| compound | theory | remark | valence band offset Ev(SrSnO₃) − Ev(K₀.₅Ag₀.₅Ta₀.₅Sb₀.₅O₃) [eV] |
|---|---|---|---|
| SrSnO3/K0.5Ag0.5Ta0.5Sb0.5O3 on SrTiO3(001) | an ML model of a dielectric-dependent hybrid with spin–orbit coupling | this method failed a lab check | -0.57 |